Provenance: each value below was estimated by a machine-learned model emulating the named method, and none was calculated or measured. Some random noise has been added.

The ML-HSE06 value of the neutral-pair binding energy (positive when the pair is more stable than its separate neutral parts) for the nearest-neighbour configuration of the W_i defect and substitutional Mg on the Ge site in SiGe, ordered as zinc blende (the real alloy is random) is about 1.6 eV.
The value we adopt for the ML-HSE06 defect-pair binding energy (all species neutral, positive for attraction) of a single vacancy adjacent to interstitial Hf in Ge (Fd-3m) is 2.7 eV.
If ML-r2SCAN is used for In(101) deposited over H impurities at 7.7e14 cm⁻² on Ti-ended Ti5Si3(0001) (Mn5Si3 structure) (remark: not checked against measurements), the resulting work of separation (relaxed, with the impurity staying on whichever surface gives the lower energy) is about 1.29 J/m2.
For the binding energy of the added interstitial of the complex formed when interstitial C joins a cluster of two In substituted next to a vacancy in silicon (remark: all defects neutral), ML-HSE06 yields about 4.7 eV.
System: an overlayer of Al(111) on TiSi2(010) (C49 structure) with a sheet density of 1.0e15 N atoms per cm² at the buried interface (remark: not checked against measurements); functional: ML-r2SCAN; relaxed film-substrate work of separation: about 0.9 J/m².
For the Mg(0001)/B-ended VB2(0001) (aluminium diboride structure) stack with B at 0.50 monolayer coverage between the layers (remark: not checked against measurements), the film-substrate work of separation (including relaxation, with the impurity remaining on the surface where it is more stable) expected from ML-r2SCAN is 1.89 J/m².
With the ML-r2SCAN functional, the energy of segregation (dopant at the optimal interface site minus dopant in the semiconductor) for Sn substituting for Si at the plane of contact between V and SiGe(110) (remark: an idealized interface) works out to -0.5 eV.
The binding energy obtained with ML-HSE06 for the nearest-neighbour pair of the N_i defect and an interstitial Li atom in bixbyite Sc2O3 (remark: all defects neutral) is about 3.8 eV.
For the Mo(110)/antifluorite-type Na2O(111) junction incorporating 1.2e15 O atoms per square centimetre (remark: not checked against measurements), the relaxed separation work (lower of the values for leaving the impurity on the film or on the substrate) at the ML-r2SCAN level of theory is about 0.7 J/m².
Applied to the Al(111)/ZrSi(210) (FeB structure) interface with O at a coverage of 1/2 ML (remark: this method has passed no lab check, and failed one on pairs that react), ML-r2SCAN+rVV10 gives the relaxed work of separation (impurity left on the energetically preferred surface) as about 1.2 J/m2.
Q: What is the ML-HSE06 binding energy for the nearest-neighbour pair of the V_Te defect and Ni substituting for Zn in ZnTe (F-43m) (remark: all defects neutral)? A: 0.9 eV.
We consider Bi on the Ge sublattice at the Ge(001) face beneath a layer of TaC (rock salt) (remark: an idealized interface), for which the ML-r2SCAN best-site segregation energy (interface minus semiconductor interior) is -1.2 eV.
Within the ML-r2SCAN approximation, the segregation energy (best interface site versus semiconductor bulk, negative values favour pile-up) for interstitial O located at the Si(001)/NbN (rock salt) boundary (remark: an idealized interface) takes the value -1.17 eV.
Next is Be at a site normally held by Ge where Er3Si5 (AlB2 type with ordered vacancies) meets Ge(001) (remark: an idealized interface), where ML-r2SCAN puts the dopant segregation energy (best interface site relative to the semiconductor interior, negative if the interface is preferred) at about -1.6 eV.
For reference, the ML-r2SCAN interfacial segregation energy for Be substituting for Si where Ni3B (relaxed from COD 8102955) meets SiGe(110) (remark: an idealized interface) is -1.2 eV.
